Estimates, from a fitted model

Table. ML-estimated polycrystalline bulk modulus [GPa].
orthorhombic Mo3C2 (space group Pnma) is 330
Li8Sn3 is 29
Ba2CaMn2P2O8 is 80
monoclinic terbium diselenide (space group P21/c) is 79
cubic HfVSeTi (space group Im-3m) is 130
Cu2SiO4 is 100
Nb0.25Zr0.75Pr2 is 41
SrCo7O12 is 200
Mn3.1Sn0.9 is 67
Bi4Sb2S5 is 42
AlPMo is 170
Ni2Mo3C0.68N0.32 is 330
InCl3 is 13
LuNi2Si2 is 150
AsSN is 25
CoFeMg2Se5 is 53
CuKP2O8B is 40
HgS0.31Se0.69 is 57
HoSbO4 is 170
Bi4Te3O12 is 49
VNaBr6 is 13
MnZrO3 is 160
rhombohedral K0.95Na1.05MgC2O6 (space group R-3m) is 57
BaMgGe2O6 is 80
monoclinic Ta2AsLi4 (space group C2/m) is 64
AgF3Na is 43
MgAg0.9553S0.0097Ni0.005Sb0.99 is 54
Pd2CdZr is 130
BiBr2.82Cl0.18 is 15
Pr2Si4N6C is 150
Al136Li24 is 64
La0.5Sr0.5Cr0.9Ni0.1O3 is 170